Estimates, from a fitted model

Columns: ML-estimated C44 [GPa]; ML-estimated bulk modulus [GPa]
Mn2.47Sn1.53, 50 59
DyNi2Ge2 (space group I4/mmm), 56 122
Fe0.98Mg0.01Ca0.0094Ba0.0006TeO3, 33 57
Cu0.74Pd0.26, 75 153
SrIr2Si2C, 60 163
Mn0.5Cu1.5O, 22 104
NdGe0.83Nb0.17O3, 51 124
Li0.05Na0.95Br (space group Fm-3m, #225), 10 20.7
SmLiCs2Br6, 9 17.0
Ir0.02Rh0.98, 190 273
Mg0.48Fe0.52O, 80 153
TiFe13 (space group Fm-3c, #226), 110 156
K2Zn3CoSn3Cl22, 7.1 14.7
Ir3Pd7, 110 235
La0.41Y0.59, 19 34.3
Cs2KGa3Se6, 9 19.3
GaSbS4 (space group I-4, #82), 19 20.6
Cr0.9Fe0.1 (space group Fm-3m, #225), 110 185
CePt3, 47 171
Si0.96Sb0.04 (space group P63/mmc), 55 85
Fe0.2Cu0.8Al2O4, 110 197
CeMn2, 35 68
TlAs, 28 49.3
LaSiSn, 42 67